La3AlVS7 in P63, (10-10) surface, from the bulk band edges / ML-DFT-r2SCAN / ionization energy: 4.66 eV
BaY6Sc2Ni4As10 in P3m1, trigonal, (0001)-oriented surface / ML-DFT-r2SCAN / work function: 1.69 eV
amorphous Al0.42B0.39Si0.19O1.595 / ML-r2SCAN+rVV10 (remark: a learned potential made the glass) / formation energy: -2.87 eV/atom
amorphous As35Ge5S43Te17 / ML-r2SCAN+D3 (remark: a learned potential made the glass) / formation energy: -0.04 eV/atom